Estimates for ideal, clean interfaces

ML-predicted r²SCAN+rVV10 gives trigonal Ta$_{2}$C (10$\bar{1}$0)/trigonal Ti$_{3}$O (0001) a work of interfacial separation of 7.46 J/m².

ML-predicted r²SCAN+rVV10 predicts that CuAu(101) on VC(110) (rock salt structure) (remark: this method has passed no lab check, and failed one on pairs that react) has a work of separation (WoS) of 3.14 J/m².

ML-predicted r²SCAN+rVV10 predicts that Cmcm TaB(010) on Fd-3m Y2Ti2O7(100) (remark: this method failed a lab check: work of separation) has a work of interfacial separation of 2.15 J/m².

ML-predicted r²SCAN+rVV10 gives tetragonal Y$_{2}$BiO$_{2}$ (001)/cubic GaSb (100) (remark: this method failed a lab check: work of separation) a work of interfacial separation of 2.02 J/m².

ML-predicted r²SCAN+rVV10 predicts that cubic Laves phase YPt$_{2}$ (111)/hexagonal NbSi$_{2}$ (0001) has a work of interfacial separation of 3.85 J/m².

ML-predicted r²SCAN+rVV10 gives P-6m2 TaN(10-11) on Fddd RuAl2(001) (remark: this method failed a lab check: work of separation) a work of interfacial separation of 3.97 J/m².

ML-predicted r²SCAN+rVV10 predicts that Fm-3m YH2(111) on Pa-3 PdSb2(110) has a work of interfacial separation of 1.64 J/m².

ML-predicted r²SCAN+rVV10 gives Fd-3m HfMo2(110) on Fm-3m Ca(100) a work of interfacial separation of 2.12 J/m².

ML-predicted r²SCAN+rVV10 predicts that I4/mmm WSi2(110) on P-3m1 CaMg2N2(0001) (remark: this method failed a lab check: work of separation) has a work of interfacial separation of 1.54 J/m².

ML-predicted r²SCAN+rVV10 predicts that CuPd(110) on Na2O(111) (antifluorite structure) (remark: this method failed a lab check: a work of adhesion's change between two substrates) has a work of separation (WoS) of 0.7 J/m².

ML-predicted r²SCAN+rVV10 predicts that face-centered cubic Pb (110)/cubic SrZrO$_{3}$ (110) (remark: this method failed a lab check: work of separation) has a work of interfacial separation of 0.51 J/m².

ML-predicted r²SCAN+rVV10 predicts that cubic CaF$_{2}$ (110)/antifluorite K$_{2}$S (110) has a work of interfacial separation of 0.79 J/m².

ML-predicted r²SCAN+rVV10 predicts that F-43m GaSb(110) on R-3m NaInSe2(10-14) has a work of interfacial separation of 0.39 J/m².

ML-predicted r²SCAN+rVV10 predicts that tetragonal Ta$_{2}$Se (001)/cubic YN (100) (remark: this method failed a lab check: work of separation) has a work of interfacial separation of 0.75 J/m².

ML-predicted r²SCAN+rVV10 predicts that B2 TmTl (111)/α-B$_{6}$O (10$\bar{1}$1) (remark: this method failed a lab check: work of separation) has a work of interfacial separation of 3.31 J/m².

ML-predicted r²SCAN+rVV10 predicts that Pbca PdSe2(001) on P42/mnm GeO2(100) has a work of interfacial separation of 0.26 J/m².